Estimated by a model fitted to DFT

crystal	functional	remark	work per unit area to separate the interface into two free surfaces [J m⁻²]
Ru (10-10)/SrCN2 (11-20) junction	surrogate r2SCAN+rVV10	this method failed a lab check: work of separation	1.25
OsAs2 (010)/BaI2 (001) junction	surrogate r2SCAN+rVV10	-	0.51